Estimates, from a fitted model

For each compound: ML-estimated lattice constant a [Å]; ML-estimated volume per atom [Å³]; ML-estimated bulk modulus [GPa]; ML-estimated total thermal conductivity [W/m·K]
AsOV (I-42d) | 4.949, 13.12, 140, 4.45
Li0.97Ni0.42Al1.61O3.6Se0.4 (Fd-3m) | 8.51, 9.75, 146, 3.98
NaTeO4 (I4_1/a) | 6.109, 13.46, 39.9, 2.63
Li2Pt12P7 (P-6) | 9.25, 15.22, 173, 10.8
MgCuGe (F-43m) | 6.125, 16.76, 85, 76
CeMnGeH (P4/nmm) | 4.297, 16.60, 77, 2.76
lanthanum monoxide (LaO) (Pm-3m) | 4.615, 17.10, 130, 45.3
SiP6 (Pm-3m) | 6.48, 18.25, 52, 18.4
Rb3Ti2I9 (P6_3/mmc) | 8.26, 40.6, 11.7, 0.418
CrSn0.81Ba0.19O3 (R-3) | 8.15, 11.85, 153, 3.12
ErZnBi (F-43m) | 6.024, 24.9, 63, 3.34
Pr2Sn17 (R-3m) | 8.28, 27.1, 52, 16.5
Ba2KTi4BO12 (I4/mcm) | 7.32, 12.62, 126, 1.72
Rb4Sn3Pd3O12 (Pm-3n) | 6.39, 16.73, 63, 2.76
Ni0.48Mg1.52GeO4 (Fd-3m) | 8.74, 9.93, 188, 6.2
Pr2Sc0.4Fe0.6NbO7 (Fd-3m) | 7.59, 12.74, 170, 1.81
Na3TbAs2 (P-3m1) | 4.883, 23.5, 38.7, 1.95
CeIn5Fe (P4/mmm) | 4.595, 23.0, 74, 19.4
KFeC2 (P4_2/mmc) | 4.737, 18.51, 43.8, 8.4
CeMgAl (P-62m) | 7.71, 25.5, 52, 2.47
Sm2Te0.7S0.3O2 (I4/mmm) | 4.639, 19.63, 92, 2.61
NaLuSe2 (R3m) | 4.012, 24.6, 43.5, 2.96
NaMnAlF6 (P321) | 7.35, 12.16, 69, 2.55
TbNbHf (Im-3m) | 3.757, 23.9, 78, 12.9
Ba2MgGe2S6O (P-42_1m) | 10.21, 25.3, 46.5, 1.11
GdRu2Si (P6_3/mmc) | 5.502, 16.76, 146, 15.6
HfNiP6 (Im-3) | 7.88, 15.70, 127, 5.9
SrPtO3 (Pm-3m) | 4.191, 12.30, 167, 7.4
LaB12As4 (Im-3) | 9.33, 11.91, 120, 12.6
MnZn2.97Rh0.03 (Pm-3m) | 4.749, 14.29, 95, 24.3
Cs1.46Rb0.54Mg3PdBr12 (R-3m) | 9.06, 32.4, 13.6, 0.66
GdAl3Au (I4mm) | 4.305, 19.42, 93, 30.6